Surrogate-model predictions

| crystal | space group | case | theory | remark | result |
|---|---|---|---|---|---|
| HfO2 | Pca2_1, orthorhombic | defect pair of In incorporated on the Hf sublattice and C incorporated on the Hf sublattice | surrogate DFT-HSE06 | - | binding energy (energy cost of separating the pair) for C_{Hf}^{••} + In_{Hf}′ -> (C_{Hf}-In_{Hf})^{•} 0.86 eV |
| diamond cubic Si | - | defect pair of Fe at an interstitial site and substitutional Zn | ML-DFT-HSE06 | - | binding energy (energy cost of separating the pair) for Zn_{Si}′ + Fe_{i}^{•} -> (Zn_{Si}-Fe_{i})^{×} 1.3 eV |
| wurtzite AlN | P63mc | Mn on Al's site next to Mo on Al's site | ML-predicted DFT-HSE06 | shallow levels aren't counted | transition level ε(2+/+) measured from the VBM 1.59 eV |
| ZnGaInO4 | P2/m, monoclinic | defect pair of a Ga-on-Zn antisite and As incorporated on the Zn sublattice, ordered arrangement of the alloy atoms | ML-predicted DFT-HSE06 | - | binding energy (energy cost of separating the pair) for n-type limit, EF = Ec -0.25 eV |
| c-BAs | - | defect pair of N at an interstitial site and Cr at an interstitial site | ML-predicted DFT-HSE06 | shallow levels aren't counted | transition level ε(0/-) measured from the VBM 1.82 eV |
| bixbyite In2O3 | Ia-3 | P on O's site next to W on In's site | estimated DFT-HSE06 | - | binding energy (energy cost of separating the pair) for EF = Ev + Eg/2 -0.61 eV |
| β-Ga2O3 | C2/m | Sr on Ga's site next to a vacancy of O | ML-DFT-HSE06 | - | binding energy (energy cost of separating the pair) for Fermi level at the host's own trapped hole's level 0.79 eV |
| fluorite CaF2 | - | defect pair of Cu at an interstitial site and Se incorporated on the F sublattice | ML-DFT-HSE06 | - | binding energy (energy cost of separating the pair) for Se_{F}^{•} + Cu_{i}^{••} -> (Se_{F}-Cu_{i})^{•••} -0.17 eV |
| CuAu-I ordered GaInAs2 | P-4m2, tetragonal | defect pair of Zn incorporated on the Ga sublattice and Mg incorporated on the Ga sublattice, ordered arrangement of the alloy atoms | ML-predicted DFT-HSE06 | - | binding energy (energy cost of separating the pair) for neutral defects -0.06 eV |
| zircon (ZrSiO4) | - | defect pair of a Zr vacancy and Be incorporated on the Zr sublattice | ML-DFT-HSE06 | shallow levels aren't counted | transition level ε(0/-) measured from the VBM 1.44 eV |
| theta-Al2O3 | C2/m, monoclinic | defect pair of K at an interstitial site and Ge incorporated on the Al sublattice | ML-DFT-HSE06 | - | binding energy (energy cost of separating the pair) for Ge_{Al}′ + K_{i}′ -> (Ge_{Al}-K_{i})′′ 0.89 eV |
| diamond-cubic Ge | - | defect pair of F at an interstitial site and Cu at an interstitial site | ML-DFT-HSE06 | - | binding energy (energy cost of separating the pair) for neutral defects 1.21 eV |
| wurtzite GaN | P6_3mc, hexagonal | defect pair of Na at an interstitial site and Be incorporated on the Ga sublattice | estimated DFT-HSE06 | - | binding energy (energy cost of separating the pair) for n-type limit, EF = Ec 0.85 eV |
| cuprite (Cu2O) | - | defect pair of Nb incorporated on the Cu sublattice and F incorporated on the O sublattice | ML-DFT-HSE06 | - | binding energy (energy cost of separating the pair) for p-type limit, EF = Ev -0.45 eV |
| zincblende ZnTe | F-43m, cubic | C diffusing interstitially, q = +2 | surrogate DFT-HSE06 | - | migration barrier 0.85 eV |
| bixbyite Sc2O3 | Ia-3, cubic | vanadium diffusing interstitially, q = +2 | estimated DFT-HSE06 | - | migration barrier 2.11 eV |
| Si2N2O | Cmc2_1, orthorhombic | defect pair of a N vacancy and Ti incorporated on the Si sublattice | ML-predicted DFT-HSE06 | - | binding energy (energy cost of separating the pair) for neutral defects 1.55 eV |
| zinc-blende InP | F-43m | F on P's site next to interstitial H | ML-predicted DFT-HSE06 | shallow levels aren't counted | transition level ε(3+/+) measured down from the CBM 1.1 eV |
| hafnon (HfSiO4) | - | defect pair of Mn incorporated on the Si sublattice and Al incorporated on the Si sublattice | surrogate DFT-HSE06 | shallow levels aren't counted | transition level ε(+/0) measured from the VBM 1.03 eV |
| diamond (C) | - | defect pair of substitutional S and substitutional Ga | ML-predicted DFT-HSE06 | shallow levels aren't counted | transition level ε(+/0) measured from the VBM 3.92 eV |
| α-quartz SiO2 | - | defect pair of interstitial O and Mg incorporated on the Si sublattice | ML-DFT-HSE06 | shallow levels aren't counted | transition level ε(+/0) measured from the VBM 1.37 eV |
| wurtzite BeO | P63mc | Ga on Be's site next to Sc on Be's site | surrogate DFT-HSE06 | - | binding energy (energy cost of separating the pair) for neutral defects 2.92 eV |
| 2H-MoS2 | - | defect pair of Zr incorporated on the Mo sublattice and F incorporated on the S sublattice | surrogate DFT-HSE06 | - | binding energy (energy cost of separating the pair) for neutral defects 2.12 eV |
| ZrHfO4 | Pc, monoclinic | defect pair of Na incorporated on the Zr sublattice and Al incorporated on the Hf sublattice, ordered arrangement of the alloy atoms | surrogate DFT-HSE06 | shallow levels aren't counted | transition level ε(-/2-) measured from the VBM 1.4 eV |
| h-BN | P6_3/mmc, hexagonal | defect pair of Ta incorporated on the B sublattice and La incorporated on the B sublattice | ML-predicted DFT-HSE06 | shallow levels aren't counted | transition level ε(2+/+) measured from the VBM 2.3 eV |
| anatase TiO2 | I41/amd | Sc on Ti's site next to Zr on Ti's site | surrogate DFT-HSE06 | shallow levels aren't counted | transition level ε(0/-) measured from the VBM 0.84 eV |
| monoclinic ZrO2 | - | defect pair of Cl at an interstitial site and Zn incorporated on the Zr sublattice | surrogate DFT-HSE06 | - | binding energy (energy cost of separating the pair) for Zn_{Zr}^{×} + Cl_{i}^{•} -> (Zn_{Zr}-Cl_{i})^{•} 1.46 eV |
| zincblende ZnSe | F-43m, cubic | vacancy-mediated Fe diffusion on the Zn sublattice, q = -1 | ML-predicted DFT-r2SCAN | - | migration barrier 1.37 eV |
| rhombohedral AlLaO3 | - | defect pair of Mn at an interstitial site and Ta incorporated on the La sublattice | ML-estimated DFT-HSE06 | - | binding energy (energy cost of separating the pair) for Ta_{La}^{••} + Mn_{i}^{•} -> (Ta_{La}-Mn_{i})^{•••} 0.65 eV |
| 2H-WSe2 | - | defect pair of S incorporated on the Se sublattice and Lu incorporated on the W sublattice | ML-estimated DFT-HSE06 | - | binding energy (energy cost of separating the pair) for p-type limit, EF = Ev 0.37 eV |
| 3C-SiC | F-43m, cubic | vacancy-mediated N diffusion on the Si sublattice, q = +2 | ML-estimated DFT-r2SCAN | - | migration barrier 6.94 eV |
| beta-Si3N4 | - | defect pair of Sc incorporated on the Si sublattice and O incorporated on the N sublattice | estimated DFT-HSE06 | shallow levels aren't counted | transition level ε(2-/4-) measured from the VBM 5.72 eV |